Machine-learning estimates, not calculations

According to ML-estimated r²SCAN+rVV10, a film of P4/mbm V3B2(100) on P-4m2 InGaSb2(100) [zincblende (110)] (remark: this method failed a lab check: work of separation) has a work of separation of 2.45 J/m².

At the ML-estimated r²SCAN+rVV10 level, a film of F-43m SiC(110) on P4/nmm SrHCl(001) shows a work of separation of 0.36 J/m².

At the ML-estimated r²SCAN+rVV10 level, a film of P-6m2 WN(0001) on P-6m2 WC(10-11) shows a work of separation of 6.11 J/m².

At the ML-estimated r²SCAN+rVV10 level, a film of P213 PdGa(110) on I4/mcm Mo5Si3(110) shows a work of separation of 3.61 J/m².